{"compound": "magnesium mercury telluride MgHgTe2", "space_group": "P-4m2, tetragonal", "system": "T = 300 K", "method": "ML-r²SCAN+rVV10", "κ_lat without phonon-isotope scattering [W/m-K]": 1.2}
{"compound": "Hg2As2Se6", "space_group": "C2/c", "method": "ML-r²SCAN+rVV10", "electron effective mass [m_e]": 0.5}
{"compound": "non-crystalline Sn22.4In6.5Ge5.5O65.6", "method": "ML-r²SCAN+rVV10", "remark": "a learned potential made the glass", "formation energy E_f [eV/atom]": -1.7}
{"compound": "B3Ca2Mg4Os2Y4", "space_group": "C2, monoclinic", "method": "ML-r²SCAN", "shear elastic modulus [GPa]": 31}
{"compound": "barium titanium selenide Ba2Ti11Se24", "space_group": "P1, triclinic", "method": "ML-r²SCAN", "electron effective mass [m_e]": 1.7}
{"compound": "non-crystalline Te28.6Mg7.1O64.3", "method": "ML-r²SCAN with HSE06's shift", "remark": "a learned potential made the glass; this method failed a lab check", "predicted Tauc bandgap Eg [eV]": 3.7}
{"compound": "intermetallic CaMg4In2", "space_group": "P42/mnm, tetragonal", "method": "ML-r²SCAN", "ħω_p [eV]": 4.1}
{"compound": "VPt2/InAs (110) Schottky contact", "method": "ML-r²SCAN with HSE06 band edges", "remark": "this method failed a lab check", "φBn [eV]": -0.4}
{"compound": "BCdSbSe", "space_group": "R3m, rhombohedral", "method": "ML-HSE06 with spin-orbit coupling where it matters, averaged at 300 K, over all directions", "HSE06 mean hole effective mass mh* [m_e]": 0.29}
{"compound": "InPt6Si5", "space_group": "Immm, orthorhombic", "method": "ML-r²SCAN", "shear elastic modulus [GPa]": 55}
{"compound": "AlNOZn", "space_group": "Pmc21, orthorhombic", "system": "Be at the Al position", "method": "ML-r²SCAN with HSE06 band edges", "remark": "further charges may be stable", "(-/0) charge transition level above the VBM [eV]": 1.2}
{"compound": "AsInSe4Zn4", "space_group": "R3m, rhombohedral", "method": "ML-r²SCAN+rVV10", "hole effective mass mh* [m_e]": 0.6}